| crystal | symmetry | theory | bare plasma frequency ω_pl [eV] |
|---|---|---|---|
| Y7Ga2AgPt2 | P3m1 | ML-r2SCAN | 1.89 |
| Zn2CrNi3Ru | P4/mmm | ML-r2SCAN | 2.97 |
| La3Si5 | Fdd2 | ML-r2SCAN | 2.20 |
| Sc2Mn3Pd4 | P21/c | ML-r2SCAN | 2.06 |
| Fe2Ni3Pd2 | C2/m | ML-r2SCAN | 5.37 |
| BaLaIrAg | F-43m | ML-r2SCAN | 4.23 |
| Sc4AlC2Sb | P-6m2 | ML-r2SCAN | 4.41 |
| La10Y15Sb5Te8S12 | I-42m | ML-r2SCAN+rVV10 | 2.86 |
| Ca3Fe | Pnma | ML-r2SCAN | 1.74 |
| Ti2RuBi | P4/nmm | ML-r2SCAN | 3.42 |
| SrY3Ga | Pm-3m | ML-r2SCAN | 1.92 |
| Ba2AgAu6Sn | C2/m | ML-r2SCAN | 3.47 |